Surrogate-model predictions

Al2O3 (space group C2/m), mobile interstitial Cu [+2], θ-phase
functional: ML-predicted r2SCAN
rate-limiting migration barrier: 0.35 eV